Estimates, from a fitted model

Take the ML-estimated electronic dielectric constant of WI1.5F4.5 to be 3.16.
Take the ML-estimated electronic dielectric constant of Rb6Al2Ti3P6O27 to be 2.84.
Take the ML-estimated electronic dielectric constant of iron sulfide (Fe2S3) to be 10.6.